# Approximate values from a learned model for known or invented materials

formula & symmetry & system & method & result \\
\hline
La2IrCuGe4 & Amm2 & (010) surface & ML-r2SCAN+rVV10 & surface energy 1.35 J/m2 \\
AlNi$_3$Zr$_2$(10$\bar{1}$0) surface & P6$_3$/mmc & - & an ML model of the study of adsorption in HSE06 (starting from r2SCAN's structures) & adsorption energy of CO by HSE06 -2.60 eV \\